Surrogate-model predictions

Within estimated HSE06, Nb substituting for Hf next to an extra, interstitial F atom in monoclinic HfO2 is found to have a binding energy (attraction positive) for Nb_Hf(+1) + F_i(-1) → Nb_Hf–F_i(0) of 0.35 eV. W_int [+1] in 4H-SiC was studied in ML-r2SCAN, where its migration energy equals 2.3 eV.